Compound & Theory & Remark & Energy per unit area required to separate the layers [J m⁻²] \\
\hline
two-layer ScF(OH)$_2$ & ML-r2SCAN+rVV10 & this method failed a lab check & 0.732 \\
two-layer TaReSe$_4$ & ML-r2SCAN+rVV10 & this method failed a lab check & 0.350 \\